compound & symmetry & system & functional & remark & result \\
\hline
Sr0.6Hf0.4O1.4/single-layer MoTe2 stack & - & - & ML-r²SCAN with hybrid band edges & a learned potential made the glass; this method failed a lab check & electron barrier 3.0 eV \\
La3Ge & Pmmn & (100) surface & ML-DFT (r2SCAN) & - & work function 2.8 eV \\
Zn2Ge2SbAs3 & C2 & (40-1) surface & ML-r²SCAN+rVV10 & - & surface energy 0.8 J/m² \\
melt-quenched amorphous Sb27Si14As11Te37Se11 & - & - & ML-r²SCAN+D3 & a learned potential made the glass & formation energy 0.0 eV/atom \\